Estimated by a model fitted to DFT

With ML-predicted HSE06, we obtain for the scandium-calcium pair (Sc(Ga)–Ca(Ga)) in β-Ga₂O₃ (remark: shallow levels aren't counted) an ε(0/-) − Ev of 0.81 eV.
Calculations on the sodium-bismuth pair (Naᵢ–Bi(Si)) in Si-I with ML-estimated HSE06 (remark: shallow levels aren't counted) yield an ε(2+/+) − Ev of 0.78 eV.
Calculations on the vacancy-selenium pair (Vac(O)–Se(O)) in monoclinic O₂Zr with estimated HSE06 yield a pair binding energy for (Se(O)-Vac(O))[-] formed from Se(O)[0] + Vac(O)[-] (> 0 is attractive) of 0.54 eV.
Calculations on N on O's site next to interstitial Na in hexagonal La2O3 in P-3m1 with surrogate HSE06 yield a pair binding energy for (N(O)-Naᵢ)[0] formed from N(O)[-] + Naᵢ[+] (> 0 is attractive) of 0.28 eV.
With ML-estimated HSE06, we obtain for the lithium-vacancy pair (Liᵢ–Vac(O)) in ferroelectric orthorhombic HfO₂ (remark: shallow levels aren't counted) an ε(0/-) − Ev of 4.96 eV.
With ML-predicted HSE06, we obtain for the iron-vacancy pair (Feᵢ–Vac(N)) in wurtzite AlN a pair binding energy for (Vac(N)-Feᵢ)[2-] formed from Vac(N)[2-] + Feᵢ[0] (> 0 is attractive) of 2.22 eV.
With ML-HSE06, we obtain for the tantalum-niobium pair (Ta(Si)–Nb(Hf)) in zircon-type HfO₄Si a pair binding energy for (Nb(Hf)-Ta(Si))[2-] formed from Nb(Hf)[-] + Ta(Si)[-] (> 0 is attractive) of 0.8 eV.
With surrogate HSE06, we obtain for the zinc-copper pair (Zn(Ga)–Cu(Ga)) in wurtzite GaN a pair binding energy for (Cu(Ga)-Zn(Ga))[3-] formed from Cu(Ga)[2-] + Zn(Ga)[-] (> 0 is attractive) of -0.92 eV.
With ML-HSE06, we obtain for the vacancy-calcium pair (Vac(Si)–Ca(Si)) in alpha-quartz O₂Si in P3₂21, trigonal a pair binding energy for neutral defects (> 0 is attractive) of 4.19 eV.
With ML-estimated r²SCAN, we obtain for migration of the Sr(C)–Vac(C) pair in diamond-cubic C in Fd-3m, cubic (charge state 0) a migration barrier of 8.93 eV.
Calculations on the hydrogen-yttrium pair (Hᵢ–Y(Ga)) in zinc-blende AsGa with ML-predicted HSE06 yield a pair binding energy for (Y(Ga)-Hᵢ)[+] formed from Y(Ga)[0] + Hᵢ[+] (> 0 is attractive) of 0.3 eV.
With ML-estimated r²SCAN, we obtain for migration of the As(O)–Vac(O) pair in corundum Al₂O₃ in R-3c, rhombohedral (charge state +1) a migration barrier of 2.88 eV.
With surrogate HSE06, we obtain for the tantalum-beryllium pair (Ta(B)–Be(B)) in cubic AsB a pair binding energy for (Be(B)-Ta(B))[+] formed from Be(B)[-] + Ta(B)[2+] (> 0 is attractive) of 0.95 eV.
Calculations on Heᵢ migration in fcc Pt in Fm-3m, cubic with ML-estimated r²SCAN yield a migration barrier of 0.55 eV.
With surrogate HSE06, we obtain for Y on Zn's site next to interstitial Fe in wurtzite ZnO in P63mc a pair binding energy for (Y(Zn)-Feᵢ)[3+] formed from Y(Zn)[+] + Feᵢ[2+] (> 0 is attractive) of -1 eV.
With ML-estimated HSE06, we obtain for In on Ga's site next to interstitial Fe in zinc-blende GaP in F-43m a pair binding energy for (In(Ga)-Feᵢ)[+] formed from In(Ga)[0] + Feᵢ[+] (> 0 is attractive) of 0.04 eV.
Calculations on the potassium-phosphorus pair (Kᵢ–P(Ga)) in CuAu-type In₀.₅Ga₀.₅As (ordered alloy) with estimated HSE06 yield a pair binding energy for (P(Ga)-Kᵢ)[+] formed from P(Ga)[0] + Kᵢ[+] (> 0 is attractive) of 0.33 eV.
With ML-HSE06, we obtain for the zirconium-phosphorus pair (Zr(Si)–P(Si)) in sinoite (N₂OSi₂) (remark: shallow levels aren't counted) an Ec − ε(-/3-) of 0.62 eV.
Calculations on Cd on Sn's site next to W on Sn's site in rutile SnO2 in P42/mnm with ML-estimated HSE06 yield a pair binding energy for (Cd(Sn)-W(Sn))[0] formed from Cd(Sn)[2-] + W(Sn)[2+] (> 0 is attractive) of 2.19 eV.
Calculations on the strontium-lithium pair (Sr(Si)–Li(Si)) in zircon (O₄SiZr) with ML-predicted HSE06 (remark: shallow levels aren't counted) yield an ε(0/-) − Ev of 1.58 eV.
Calculations on the vacancy-copper pair (Vac(O)–Cu(Ge)) in hexagonal GeO₂ with surrogate HSE06 (remark: shallow levels aren't counted) yield an ε(-/2-) − Ev of 4.32 eV.
Calculations on the vacancy-phosphorus pair (Vac(Si)–P(C)) in 4H-CSi in P6₃mc, hexagonal with ML-predicted HSE06 (remark: shallow levels aren't counted) yield an ε(+/0) − Ev of 0.45 eV.
Calculations on the tin-tin pair (Sn(Si)–Sn(Si)) in beta-N₄Si₃ with ML-HSE06 yield a pair binding energy for EF at the CBM (> 0 is attractive) of -1.24 eV.
With estimated HSE06, we obtain for the yttrium-phosphorus pair (Y(Sc)–P(O)) in cubic O₃Sc₂ a pair binding energy for neutral defects (> 0 is attractive) of 0.16 eV.